Machine-learning estimates, not calculations

According to ML-predicted HSE06, a complex of oxygen substituting for nitrogen and a Cl_i interstitial in wurtzite GaN [P63mc] has a binding energy (attraction positive) for O_N(+1) + Cl_i(-1) → O_N–Cl_i(0) of 1.3 eV. At the ML-predicted HSE06 level, In replacing a Ga atom paired with substitutional Mn on the Ga sublattice in beta-Ga2O3 [C2/m] shows a binding energy (positive if they attract) (In_Ga(0) + Mn_Ga(+2) → In_Ga–Mn_Ga(+2)) of -0.02 eV. According to ML-HSE06, substitutional B on the Be site paired with substitutional Nb on the Be site at nearest-neighbour distance in α-BeO has a binding energy (positive if they attract) (Fermi level at the valence band's top) of -1.8 eV. At the ML-HSE06 level, a nearest-neighbor pair of molybdenum substituting for zirconium and arsenic on the silicon site in zircon (ZrSiO4) shows a defect-pair binding energy for As_Si(-1) + Mo_Zr(-2) → As_Si–Mo_Zr(-3) of 0.06 eV. At the ML-HSE06 level, the nearest-neighbour configuration of the Li-on-Mg substitution and one Ge atom in place of a host Mg atom in periclase (MgO) shows a binding energy of the complex formed via Ge_Mg(-1) + Li_Mg(-1) → Ge_Mg–Li_Mg(-2) of -0.23 eV. At the ML-predicted HSE06 level, the C_F-Se_F pair in CaF2 [Fm-3m] shows a complex binding energy for total charge +2 of 4.33 eV. According to surrogate HSE06, interstitial Li next to interstitial Na in monoclinic HfO2 [P21/c] has a charge-neutral pair binding energy of 0.74 eV. At the ML-predicted HSE06 level, substitutional C on the Te sublattice next to a V_Cd vacancy in zinc-blende CdTe shows a binding energy associated with C_Te(0) + v_Cd(0) → C_Te–v_Cd(0) of 0.88 eV. At the ML-HSE06 level, interstitial N next to interstitial O in monoclinic ZrO2 shows a neutral-state association energy of 1.22 eV. At the surrogate HSE06 level, a vacant Si site paired with a K_i interstitial in β-Si3N4 shows a binding energy (positive if they attract) (v_Si(-3) + K_i(+1) → v_Si–K_i(-2)) of 3.99 eV. According to ML-HSE06, the nearest-neighbour pair of an extra N atom between lattice sites and the C_O substitutional defect in HfZrO4 [Pc] (an ordered alloy) has an association energy for C_O(+4) + N_i(+1) → C_O–N_i(+5) of 2.66 eV. According to surrogate HSE06, the S_O-Si_O pair in α-Al2O3 has a neutral complex dissociation energy of 1.17 eV. According to surrogate HSE06, the Cu_i defect immediately neighbouring a vacancy on the Ge sublattice in rutile GeO2 [P42/mnm] has a binding energy for v_Ge(0) + Cu_i(+2) → v_Ge–Cu_i(+2) of 2.19 eV. At the estimated HSE06 level, a nearest-neighbor pair of substitutional Se on the C sublattice and substitutional Al on the C sublattice in C [Fd-3m] shows a complex binding energy for total charge 0 of 1.04 eV. According to ML-predicted HSE06, a Cd_La substitution next to a Cu atom occupying an Al site in rhombohedral LaAlO3 [R-3c] has a charge-conserving binding energy for Cd_La(0) + Cu_Al(+1) → Cd_La–Cu_Al(+1) of 0.56 eV. According to estimated HSE06, the B vacancy directly beside In on the B sublattice in h-BN has a binding energy (positive if they attract) (In_B(+1) + v_B(0) → In_B–v_B(+1)) of 4 eV. According to estimated HSE06, a complex of Ge at a Ga site and a Ga vacancy in zinc-blende GaSb has a binding energy (positive if they attract) (between neutral defects) of 1.09 eV. At the surrogate HSE06 level, chlorine replacing a sulfur atom paired with substitutional hafnium on the molybdenum sublattice in bulk 2H-MoS2 shows a fixed-charge binding energy (q = 0) of 0.96 eV. According to surrogate HSE06, a vanadium interstitial neighboring a N-on-O substitution in cubic In₂O₃ has a binding energy (positive = bound) for Fermi energy at the conduction band edge of 1.15 eV. At the ML-predicted HSE06 level, the Si_As-Fe_i complex in ZB GaAs shows a fixed-charge binding energy for Si_As(-1) + Fe_i(0) → Si_As–Fe_i(-1) of 0.15 eV. According to ML-predicted HSE06, As on In's site next to Zn on In's site in zinc-blende InP [F-43m] has an energy gain upon As_In(0) + Zn_In(-1) → As_In–Zn_In(-1) of 0.06 eV. According to ML-predicted HSE06, the 1NN complex of substitutional P on the Si site with F at an interstitial site in hafnon, HfSiO4 has a binding energy of the pair in charge state +2 of -0.5 eV. At the estimated HSE06 level, S occupying one O site as a nearest neighbour of N occupying one O site in cubic Sc2O3 [Ia-3] shows a binding energy (positive if they attract) (between neutral defects) of 0.37 eV. At the ML-estimated HSE06 level, a complex of Bi at a Si site and a Co_i interstitial in diamond cubic Si [Fd-3m] shows a binding energy (positive if they attract) (Bi_Si(+1) + Co_i(+1) → Bi_Si–Co_i(+2)) of -0.42 eV. According to ML-estimated HSE06, one Al atom in place of a host Zn atom with the Ge-on-Zn substitution as its nearest neighbour in zinc-blende ZnSe has a fixed-charge binding energy for Al_Zn(+1) + Ge_Zn(+2) → Al_Zn–Ge_Zn(+3) of -0.62 eV. At the estimated HSE06 level, an Ag_Zn substitution paired with As on the Zn site in wurtzite ZnO shows a binding energy for E_F pinned at the valence band's top of 0.17 eV. At the ML-HSE06 level, a Si atom occupying a Zn site beside O in place of one Zn atom in crystalline InGaZnO4, with Ga and Zn ordered in rows shows a binding energy (positive if they attract) (Fermi level at the valence band's top) of -0.59 eV. At the ML-predicted HSE06 level, interstitial Li and the Na-on-Si substitution side by side in alpha-quartz SiO2 [P3221] shows a pair binding energy at total charge +1 of 1.31 eV. According to ML-HSE06, the 1NN complex of Hf substituting for Ti with the Na_i defect in antiferrodistortive SrTiO3 has a binding energy of the complex formed via Hf_Ti(0) + Na_i(+1) → Hf_Ti–Na_i(+1) of -0.18 eV. At the ML-HSE06 level, the Co_i-F_i pair in 4H-SiC shows a binding energy of the 0 complex of 0.95 eV. According to ML-HSE06, a single In atom replacing Si next to K on the Si sublattice in orthorhombic Si2N2O has a defect-pair binding energy for In_Si(0) + K_Si(+1) → In_Si–K_Si(+1) of 0.88 eV. According to ML-predicted HSE06, a C_N substitution next to substitutional Cd on the Al sublattice in 2H-AlN has a binding energy (positive if they attract) (Fermi level at the valence band's top) of 3.35 eV.